Machine-learning estimates, not calculations

{"compound": "Nb3S4(10-10) on Co2FeAl(110)", "method": "estimated r2SCAN+rVV10", "W_sep [J m-2]": 2}
{"compound": "HfSi(210) on HfB12(100)", "method": "estimated r2SCAN+rVV10", "W_sep [J m-2]": 3.5}
{"compound": "TaS2(0001) on Pd5B2(100)", "method": "estimated r2SCAN+rVV10", "W_sep [J m-2]": 1.6}
{"compound": "ScPt(111) on Ga2Te5(100)", "method": "estimated r2SCAN+rVV10", "remark": "this method failed a lab check: work of separation", "W_sep [J m-2]": 2.1}